Surrogate-model predictions

* ditungsten carbide (010) [Pbcn] on top of YAg (110) [Pm-3m]: ML-predicted r2SCAN+rVV10 interfacial work of separation 3.88 J m-2
* Pnma Cr3C2(001) on R-3m Ba3As2O8(01-12): ML-predicted r2SCAN+rVV10 (remark: this method failed a lab check: work of separation) interfacial work of separation 0.96 J m-2
* Co2FeAl (110) [Fm-3m] on top of molybdenum monoboride (001) [I4_1/amd]: ML-predicted r2SCAN+rVV10 interfacial work of separation 5.07 J m-2
* Ir3Si (110) [I4/mcm] on top of titanium dioxide (110) [P4_2/mnm]: ML-predicted r2SCAN+rVV10 (remark: this method failed a lab check: work of separation) interfacial work of separation 1.47 J m-2
* copper (100) [Fm-3m] on top of lutetium stannate (110) [Fd-3m]: ML-predicted r2SCAN+rVV10 (remark: this method failed a lab check: work of separation) interfacial work of separation 1.15 J m-2
* P42/n Nb3Si(110) on Pm-3m YbHg(110): ML-predicted r2SCAN+rVV10 interfacial work of separation 2.6 J m-2
* P6/mmm YbSi2(10-11) on R32 Ni3Se2(10-11): ML-predicted r2SCAN+rVV10 interfacial work of separation 1.34 J m-2
* Fm-3m Ni(111) on I4/mcm V5Si3(110): ML-predicted r2SCAN+rVV10 interfacial work of separation 4.56 J m-2
* FeCo (110) [Pm-3m] on top of zinc silicon arsenide (101) [I-42d]: ML-predicted r2SCAN+rVV10 (remark: this method failed a lab check: work of separation) interfacial work of separation 1.99 J m-2
* bismuth (0001) [R-3m] on top of platinum ditelluride (0001) [P-3m1]: ML-predicted r2SCAN+rVV10 interfacial work of separation 0.4 J m-2
* P-3m1 TiTe2(0001) on C2/m TaTe2(20-1): ML-predicted r2SCAN+rVV10 interfacial work of separation 0.35 J m-2
* thallium chloride (110) [Pm-3m] on top of Bi2Se3O10 (100) [C2/c]: ML-predicted r2SCAN+rVV10 interfacial work of separation 0.25 J m-2
* RuGa2 (111) [Fddd] on top of Ba3As2O8 (01-12) [R-3m]: ML-predicted r2SCAN+rVV10 interfacial work of separation 0.85 J m-2
* Cu3Au (100) [Pm-3m] on top of YZn (110) [Pm-3m]: ML-predicted r2SCAN+rVV10 interfacial work of separation 3.05 J m-2
* aluminum (111) on top of La-terminated lanthanum oxyorthosilicate (010): ML-predicted r2SCAN+rVV10 (remark: this method failed a lab check: a work of adhesion's change between two substrates) interfacial work of separation 1.32 J m-2
* YPd3 (111) [Pm-3m] on top of molybdenum disulfide (0001) [R3m]: ML-predicted r2SCAN+rVV10 (remark: this method failed a lab check: work of separation) interfacial work of separation 1.26 J m-2
* niobium (110) on top of B-terminated molybdenum diboride (0001): ML-predicted r2SCAN+rVV10 (remark: this method has passed no lab check, and failed one on pairs that react) interfacial work of separation 5.76 J m-2
* palladium silicide (11-21) [P-62m] on top of Nb2AlC (0001) [P6_3/mmc]: ML-predicted r2SCAN+rVV10 interfacial work of separation 4.27 J m-2
* ScNi2 (111) [Fd-3m] on top of Co2MnGa (100) [Fm-3m]: ML-predicted r2SCAN+rVV10 interfacial work of separation 4.44 J m-2
* tantalum nitride (10-10) [P-62m] on top of Lu2WO6 (100) [P2/c]: ML-predicted r2SCAN+rVV10 (remark: this method failed a lab check: work of separation) interfacial work of separation 2.59 J m-2
* P63/mmc V2AlC(0001) on Pnma Ni2Ge(100): ML-predicted r2SCAN+rVV10 interfacial work of separation 4.22 J m-2
* TmIn3 (110) [Pm-3m] on top of praseodymium scandate (100) [Pnma]: ML-predicted r2SCAN+rVV10 (remark: this method failed a lab check: work of separation) interfacial work of separation 1.37 J m-2
* P-6m2 WC(11-20) on Pm-3m NbRh3(100): ML-predicted r2SCAN+rVV10 interfacial work of separation 4.84 J m-2
* TbZn (111) [Pm-3m] on top of ZrRu (100) [Pm-3m]: ML-predicted r2SCAN+rVV10 interfacial work of separation 4.03 J m-2